ML-DFT-r2SCAN gives orthorhombic Lu3SiSe2 (Immm, orthorhombic) (remark: without LO-TO splitting) a top optical phonon of 288 cm⁻¹.